According to ML-r2SCAN with HSE06 band edges, a NbIr contact to Si (110), with H segregated at the interface (remark: this method failed a lab check) has a Schottky barrier height for electrons of 0.52 eV. At the ML-r2SCAN with HSE06 band edges level, Zr2Pd on InAlP2(110) (remark: this method failed a lab check) shows a Schottky barrier height for electrons of 0.92 eV. At the ML-r2SCAN with HSE06 band edges level, ZrRu on Si(110) (remark: this method failed a lab check) shows a Schottky barrier height for electrons of 0.37 eV. At the ML-r2SCAN with HSE06 band edges level, Nb3Ge on Ge(001) (remark: this method failed a lab check) shows a Schottky barrier height for electrons of 0.53 eV. At the ML-r2SCAN with HSE06 band edges level, MoRh3 on 6H-SiC(000-1) (remark: this method failed a lab check) shows a Schottky barrier height for electrons of 1.05 eV. At the ML-r2SCAN with HSE06 band edges level, TaC on AlN(0001) (remark: this method failed a lab check) shows a Schottky barrier height for electrons of 1.99 eV. According to ML-r2SCAN with HSE06 band edges, an ErS contact to InAlAs$_2$ (001) (remark: this method failed a lab check; 4f levels left out) has a Schottky barrier height for electrons of 0.61 eV. At the ML-r2SCAN with HSE06 band edges level, an Y$_2$C contact to Ge (001) (remark: this method failed a lab check) shows a Schottky barrier height for electrons of 0.24 eV. At the ML-r2SCAN with HSE06 band edges level, a Ti$_3$Au contact to SiGe (001) (remark: this method failed a lab check) shows a Schottky barrier height for electrons of 0.48 eV. At the ML-r2SCAN with HSE06 band edges level, a TaRh$_3$ contact to BAs (001) (remark: this method failed a lab check) shows a Schottky barrier height for electrons of 1.37 eV. At the ML-r2SCAN with HSE06 band edges level, IrGa on ZnSe(110) (remark: this method failed a lab check) shows a Schottky barrier height for electrons of 0.98 eV. According to ML-r2SCAN with HSE06 band edges, YCu2 on GaP(001) (remark: this method failed a lab check) has a Schottky barrier height for electrons of 0.86 eV. At the ML-r2SCAN with HSE06 band edges level, an ErAs contact to BP (001) (remark: this method failed a lab check; 4f levels left out) shows a Schottky barrier height for electrons of 1.07 eV. According to ML-r2SCAN with HSE06 band edges, a TaPd$_2$ contact to Ge (001) (remark: this method failed a lab check) has a Schottky barrier height for electrons of 0.59 eV. At the ML-r2SCAN with HSE06 band edges level, LaIr5 on GaP(110) (remark: this method failed a lab check) shows a Schottky barrier height for electrons of 1.21 eV. At the ML-r2SCAN with HSE06 band edges level, a Ti$_3$Ir contact to GaN (0001) (remark: this method failed a lab check) shows a Schottky barrier height for electrons of 0.48 eV. At the ML-r2SCAN with HSE06 band edges level, a TaPd$_3$ contact to diamond (111) (remark: this method failed a lab check) shows a Schottky barrier height for electrons of 4.18 eV. At the ML-r2SCAN with HSE06 band edges level, a Ni$_3$Ga contact to 6H-SiC (0001) (remark: this method failed a lab check) shows a Schottky barrier height for electrons of 1.19 eV. At the ML-r2SCAN with HSE06 band edges level, a FeZn$_{13}$ contact to ZnO (0001) (remark: this method failed a lab check) shows a Schottky barrier height for electrons of 0.02 eV. At the ML-r2SCAN with HSE06 band edges level, a HfIr$_3$ contact to GaN (0001) (remark: this method failed a lab check) shows a Schottky barrier height for electrons of 1.14 eV. At the ML-r2SCAN with HSE06 band edges level, Ti2AlN on diamond(110) (remark: this method failed a lab check) shows a Schottky barrier height for electrons of 4.38 eV. According to ML-r2SCAN with HSE06 band edges, FeGe on ZnO(10-10) (remark: this method failed a lab check) has a Schottky barrier height for electrons of -0.04 eV. According to ML-r2SCAN with HSE06 band edges, an IrGa contact to SiGe (110) (remark: this method failed a lab check) has a Schottky barrier height for electrons of 0.78 eV. According to ML-r2SCAN with HSE06 band edges, a PtBi contact to SiGe (110) (remark: this method failed a lab check) has a Schottky barrier height for electrons of 0.84 eV. At the ML-r2SCAN with HSE06 band edges level, NbRh on Si(110), with segregated In (remark: this method failed a lab check) shows a Schottky barrier height for electrons of 0.56 eV. According to ML-r2SCAN with HSE06 band edges, a Zr$_2$Ga contact to GaP (001) (remark: this method failed a lab check) has a Schottky barrier height for electrons of 1.03 eV. At the ML-r2SCAN with HSE06 band edges level, a PtGa$_2$ contact to AlN (10$\bar{1}$0) (remark: this method failed a lab check) shows a Schottky barrier height for electrons of 2.97 eV. According to ML-r2SCAN with HSE06 band edges, a Hf$_3$Si$_2$ contact to 4H-SiC (0001) (remark: this method failed a lab check) has a Schottky barrier height for electrons of 0.94 eV. According to ML-r2SCAN with HSE06 band edges, a Rh$_2$Ge contact to α-Ga$_2$O$_3$ (0001) (remark: this method failed a lab check) has a Schottky barrier height for electrons of 1.52 eV. According to ML-r2SCAN with HSE06 band edges, a HfNi$_2$Si$_2$ contact to β-Ga$_2$O$_3$ (100) (remark: this method failed a lab check) has a Schottky barrier height for electrons of 0.12 eV. According to ML-r2SCAN with HSE06 band edges, a TiPt$_8$ contact to AlGaN$_2$ (000$\bar{1}$) (remark: this method failed a lab check) has a Schottky barrier height for electrons of 1.89 eV. According to ML-r2SCAN with HSE06 band edges, a Na contact to AlN (000$\bar{1}$) (remark: this method failed a lab check) has a Schottky barrier height for electrons of 3.89 eV.